Surrogate-model predictions

We ran ML-predicted r2SCAN+rVV10 on the Sc(0001)–SiO₂(110) (rutile type) interface (remark: this method failed a lab check: a work of adhesion's change between two substrates) and found that its work of separation is 2.63 J/m².
When a CsCl-type HoRh(110)/trirutile-type MgTa₂O₆(101) stack is calculated with ML-predicted r2SCAN+rVV10 (remark: this method failed a lab check: work of separation), the work of separation is 1.83 J/m².
We ran ML-predicted r2SCAN+rVV10 on the Ag(001)–In₂O₃(112̄0) (corundum type) interface (remark: this method failed a lab check: a work of adhesion's change between two substrates) and found that its work of separation is 1.12 J/m².
We ran ML-predicted r2SCAN+rVV10 on a tetragonal Nb₅Ge₃(110)/trigonal Pr₂O₂S(0001) stack (remark: this method failed a lab check: work of separation) and found that its work of separation is 1.64 J/m².